Properties predicted by machine learning for real and hypothetical materials

ML-r2SCAN+rVV10 gives orthorhombic Al₃Ge₁₀Sb₃ [Pmm2] a predicted band gap of 0.30 eV.

ML-r2SCAN+rVV10 gives cubic TlCs₂AsBr₆ [Fm3̄m] a predicted band gap of 0.91 eV.

ML-r2SCAN+rVV10 with HSE06 band edges gives an orthorhombic PtSi(100) contact to monoclinic Al₂O₃(100) (remark: this method failed a lab check) an n-type barrier height of 2.62 eV.

ML-r2SCAN+U+rVV10 gives trigonal VInBaF₆ [P3m1] a bulk modulus of 45.7 GPa.

ML-r2SCAN+rVV10 gives amorphous HfTeZrMgOx (Hf:Te:Zr:Mg = 35:33:25:7) (remark: a learned potential made the glass) a mass density of 6.56 g cm⁻³.

ML-r2SCAN predicts that orthorhombic PdYSb [Pnma] has a predicted band gap of 0.00 eV.

ML-r2SCAN+rVV10 with HSE06 band edges predicts that P63/mmc AuSn(10-11) on Fm-3m LiBr(100) (remark: this method failed a lab check) has an n-type barrier height of 3.30 eV.

ML-r2SCAN on a learned potential's paths gives Vac_Os migration in orthorhombic Os₃B₂ [Pmn2₁] (path: the easiest) an E_mig of 3.25 eV.